formula  space group  system  functional  result
Rh  -  dilute limit of V doping  ML-DFT-r2SCAN  enthalpy of dissolution of the solute from its elemental form -1.7 eV
BaY2CoO5  Immm  -  ML-r2SCAN+U  average electron effective mass 0.8 m_e
HoU2Ni9 intermetallic  #166  U–Ho antisite pair, charge: 0  ML-DFT-r2SCAN  formation energy of a pair of neighbouring anti-site defects 0.3 eV
LuPSe<sub>4</sub>  No. 2  -  ML-DFT-HSE06  predicted band gap 2.0 eV